Machine-learning estimates, not calculations

compound & theory & remark & work of separation [J/m2] \\
\hline
tetragonal yttrium phosphate (100)/rhombohedral RbDyO$_{2}$(0001) junction & estimated r²SCAN+rVV10 & - & 0.36 \\
orthorhombic calcium stannate (001)/tetragonal zinc fluoride (100) junction & estimated r²SCAN+rVV10 & - & 2.03 \\
D019 trititanium aluminide (0001)/rhombohedral aluminum carbide (0001) junction & estimated r²SCAN+rVV10 & this method failed a lab check: work of separation & 2.14 \\
P213 CoSi(100) on P6/mmm ZrB2(10-11) & estimated r²SCAN+rVV10 & - & 3.35 \\